Machine-learning estimates, not calculations

Task: estimate the ML-predicted HSE06 hybrid DFT result for Sn on Si's site next to interstitial Cr in 3C-SiC (F-43m).
Answer: pairing energy (Sn_Si^{0} + Cr_i^{0} -> (Sn_Si-Cr_i)^{0}, > 0 is attractive) 0.06 eV

Task: estimate the ML-estimated HSE06 hybrid DFT result for a nearest-neighbor Nb_Zr–Ni_i pair in monoclinic ZrO2 (remark: shallow levels aren't counted).
Answer: double donor level (+2/+1) above Ev 2.88 eV

Q: What does ML-predicted HSE06 hybrid DFT give for a nearest-neighbor Mo_Ti–Sb_Ti pair in rutile TiO2 (P42/mnm)?
A: The pairing energy (Mo_Ti^{0} + Sb_Ti^{+1} -> (Mo_Ti-Sb_Ti)^{+1}, > 0 is attractive) is 0.01 eV.

Q: What does surrogate HSE06 hybrid DFT give for Cu on Ga's site next to Ta on Ga's site in wurtzite GaN (P63mc)?
A: The pairing energy (p-type limit, EF = Ev, > 0 is attractive) is 0.49 eV.